Estimates, from a fitted model

Columns: ML-estimated highest phonon frequency [wavenumbers]; ML-estimated volume modulus [gigapascals]; ML-estimated thermal conductivity [W/(m K)]; ML-estimated enthalpy of formation ΔH_f [eV atom⁻¹]
NiH4Ge2(BrO2)2 | 2300 23 1.8 -1.10
lutetium iron oxide (Lu₃FeO₆) | 680 170 5.1 -3.33
AlNbH₆O₇ | 2900 68 1.6 -1.86
YZnO3 | 650 160 6.8 -2.81
strontium holmium silver telluride (SrHoAgTe₃) | 150 40 0.8 -1.34
YCr₃B₄O₁₂ | 1300 190 7.6 -2.75
rubidium copper carbide (Rb₂CuC₂) | 1800 24 2.0 0.08
Rb3FeO3 | 600 40 1.3 -1.64
Hf0.8Zr0.2SiO4 | 1000 240 10 -3.55
sodium arsenide (Na₂As₃) | 280 25 1.4 -0.36
aluminum indium chromium sulfide (Al₀.₄In₀.₆Cr₅S₈) | 420 80 2.2 -0.90
Re₂Cs₂SiN₂Cl₁₄ | 900 12 0.78 -1.08
indium tantalum sulfide (InTaS₄) | 400 43 2.0 -0.90
K3V2F9 | 590 40 2.3 -3.23
Al₀.₁₂Ga₀.₃₈In₀.₅As₀.₀₂P₀.₉₈ (F4̄3m, #216) | 420 77 8 -0.45
hafnium iron antimonide (HfFeSb) (F4̄3m, #216) | 240 130 12 -0.49
Si0.96P0.04Sn6O8 | 890 36 2.2 -1.72
rubidium cesium niobium oxide (Rb₂.₈₂Cs₀.₁₈NbO₈) | 850 31 0.9 -1.57
Ca0.006Mg0.0119Fe0.01Zn0.97Ni0.0021CO3 | 1500 130 3.4 -1.70
Zr0.4Hf0.6SiO4 | 1000 240 10 -3.54
Zr3V2Ge3O17 | 920 150 3.8 -2.73
iron iodide (FeI₃) | 210 13 1.1 -0.30
LiBa₂IO₆ | 700 90 2.2 -2.12
Hg2SnS4 | 360 38 0.77 -0.36
rubidium silver chloride (RbAgCl₃) (I4/mcm, #140) | 270 24 7.4 -1.25
TaSe4Tl3 | 250 22 0.34 -0.59
Ge₀.₇₃Sn₀.₂₇ (Fd3̄m, #227) | 280 66 8 0.02
rubidium gallium oxide (Rb₃GaO₃) | 630 41 1.2 -1.83
La₆S₁₀O₃₉ | 1300 54 2.5 -2.36
Cs₂KMnC₆N₅.₉Nb₀.₁ | 2100 20 1.5 -0.23
CaH₂CFO₃ | 3300 43 1.9 -2.03
Bi₅ClO₇ | 620 41 1.0 -1.26